F4LiTl in P6_3mc by ML-r²SCAN -> electron effective mass m* 0.61 m_e
AsF6KNi in P3 by ML-r2SCAN+U -> electron effective mass m* 19.3 m_e
ordered BaHf0.5Zr0.5N2 in I-4 by ML-r²SCAN -> electron effective mass m* 0.64 m_e
H3I5K2Rb4Si in P2_1/m by ML-r2SCAN+rVV10 -> electron effective mass m* 1.16 m_e
Ca4CrN4 in P-1 by ML-r²SCAN -> electron effective mass m* 1.80 m_e
Na2Ge2O5 in Pbcn by ML-r²SCAN -> electron effective mass m* 0.44 m_e
InMn2O5 in I4mm by ML-HSE -> electron effective mass m* 1.00 m_e
CrO3PS in C2/m by ML-r2SCAN+rVV10 -> electron effective mass m* 1.92 m_e
GeMg3Na4O7 in P-1 by ML-r2SCAN+U -> electron effective mass m* 0.42 m_e
AgCaO3Sc in C2/m by ML-r2SCAN+rVV10 -> electron effective mass m* 0.63 m_e
K3Sb2Sc in Ibam by ML-r2SCAN+rVV10 -> electron effective mass m* 1.77 m_e
(H3N)Fe(AsF6)2F in Pnma by ML-r2SCAN+U+rVV10 -> electron effective mass m* 39 m_e
CsIr3(Se2O5)3(SeO3)2 in P-62c by ML-r²SCAN -> electron effective mass m* 8.2 m_e
ordered Rb0.5K0.5AgS in P1 by ML-r²SCAN -> electron effective mass m* 0.47 m_e
KSnBr3 in Pnma by ML-r2SCAN+rVV10 -> electron effective mass m* 0.65 m_e
ordered In2Zr0.5Ti0.5Se5 in P1 by ML-r2SCAN+rVV10 -> electron effective mass m* 1.63 m_e
CsNaWBr6 in Fm-3m by ML-r2SCAN+U+rVV10 -> electron effective mass m* 4.2 m_e
Ba7CaLa16Te32 in C2/m by ML-r2SCAN+rVV10 -> electron effective mass m* 0.62 m_e
O2ScTl in C2/c by ML-r2SCAN+rVV10 -> electron effective mass m* 0.47 m_e
InTe6Y3 in Cmc2_1 by ML-HSE06 + SOC -> electron effective mass m* 0.58 m_e
KAlGa3SnO7 in P213 by ML-r²SCAN -> electron effective mass m* 2.8 m_e
FeNi6O7 in P6_3/mmc by ML-r2SCAN+U -> electron effective mass m* 2.06 m_e
OSb2Sr2Zn2 in P6_3/mmc by ML-r²SCAN -> electron effective mass m* 0.28 m_e
RbPuMoO4(SeO4) in I-4 by ML-r²SCAN -> electron effective mass m* 3.2 m_e